F-43m LiZnP(110) on Fd-3m Bi2Sn2O7(110) was studied in ML-r2SCAN+rVV10 (remark: this method failed a lab check), where its ideal work of separation equals 0.9 J/m².

Within an ML model of a learned potential, melt-quenched amorphous silicon titanium aluminum oxide (Ti/(Si+Ti+Al) = 0.34, Al/(Si+Ti+Al) = 0.13) is found to have a mass per unit volume of 2.7 g/cm3.

Within ML-r2SCAN on a learned potential's paths, Mg diffusing interstitially in MgSiP2 [I-42d] (ion charge: 2, path: the easiest) is found to have a migration barrier Em of 0.3 eV.

Within ML-DFT (r2SCAN), an amorphous SiO2/HfO2 gate stack with 75% Sr–25% Nb oxide dipole layer (remark: a learned potential made the glass; this method failed a lab check; the HfO2 is largely crystalline) is found to have a threshold voltage shift of -0.96 V.

YFe5TlNi3Si4 [Ima2] was studied in ML-DFT (r2SCAN), where its compression modulus equals 137 GPa.

The (121) surface of RuY2O5 [I4/m] was studied in ML-DFT (r2SCAN), where its surface energy equals 1.1 J/m².

InNiSr2 [Cmcm] was studied in ML-DFT (r2SCAN), where its estimated energy band gap equals 0.0 eV.

Within ML-DFT (r2SCAN), the (110) surface of Al2GeSiO4V2 [Cmc21] is found to have a surface energy of 1.1 J/m².